Approximate values from a learned model for real and hypothetical materials:

Compound, Symmetry, System, Functional, Remark, Result
(11-20) W2Si2AsP5 surface, P3m1, -, ML-DFT (r2SCAN), -, ionization potential 5.06 eV
amorphous Co52B39Y9, -, -, ML-DFT (r2SCAN), a learned potential made the glass; the modulus is about 15% above a fully relaxed glass's, Young's modulus 183 GPa
titanium nitride (001)/Ca-terminated calcium stannate (010), -, -, ML-r2SCAN+rVV10 with HSE06 band edges, -, electron barrier -0.17 eV
C10H10O7, P-1, -, ML-r2SCAN+rVV10, -, hole mass 8.4 m_e
Cs3RbAg2Sb2, Pm, at 300 K, ML-DFT (r2SCAN), -, isotopically pure lattice thermal conductivity 0.45 W/(m K)
CaSr3Bi2O, I4mm, -, ML-DFT (r2SCAN), -, shear modulus 27.7 GPa
Cd0.4375Mg0.5625S/Ge on GaAs(001), -, -, ML-HSE06+SOC, this method failed a lab check, electron barrier from the first layer into the second 0.01 eV
Fm-3m Na2S(111) on P63/mmc MoS2(0001), -, -, ML-r2SCAN+rVV10 with HSE06 band edges, -, valence offset (film less substrate) 0.37 eV